compound & method & remark & unrelaxed work of separation [J m⁻²] \\
\hline
HfTi on top of a-HfO$_2$, with 7 O/nm² at the interface & ML-r2SCAN & a learned potential made the glass & 3.3 \\
Ta3Au on amorphous ZrO2 & ML-r2SCAN & a learned potential made the glass & 2.9 \\
largely disordered Ti$_3$Sc on top of a-HfSiO$_4$ & ML-r2SCAN & a learned potential made the glass & 3.9 \\
Tl3Hf on amorphous HfO2 & ML-r2SCAN & a learned potential made the glass & 1.2 \\
Cr$_3$Nb on top of a-ZrO$_2$ & ML-r2SCAN & a learned potential made the glass & 3.3 \\
crystalline Zr$_3$TiN$_4$ on top of a-HfO$_2$ & ML-r2SCAN & a learned potential made the glass & 2.2 \\
HfSc on top of a-HfO$_2$, with 4.5 O/nm² at the interface & ML-r2SCAN & a learned potential made the glass & 3.9 \\
crystalline Ta$_3$NbC$_4$ on top of a-HfO$_2$ & ML-r2SCAN & a learned potential made the glass & 1.9 \\
Ti$_3$Sc on top of a-HfO$_2$ & ML-r2SCAN & a learned potential made the glass & 4.3 \\
crystalline W3MnC4 on amorphous HfO2 with 7 O/nm² between them & ML-r2SCAN & a learned potential made the glass & 2.6 \\
Ta$_3$In on top of a-HfO$_2$, with 2 O/nm² at the interface & ML-r2SCAN & a learned potential made the glass & 2.5 \\
CoPb on amorphous ZrO2 with 4.5 O/nm² between them & ML-r2SCAN & a learned potential made the glass & 1.7 \\